{"formula": "Ca6Ag5In", "sg": "Cmmm", "xc": "ML-DFT (r2SCAN)", "imaginary part of the interband dielectric function at 0.5 eV": 92}